Predictions of a model fitted to DFT for known or invented materials (not first-principles results)

Q: What does ML-r²SCAN+rVV10 give for a-Si₀.₈₁W₀.₁₉O₁.₅₉₃N₀.₃₉₈ (remark: a learned potential made the glass)?
A: The E is 85 GPa.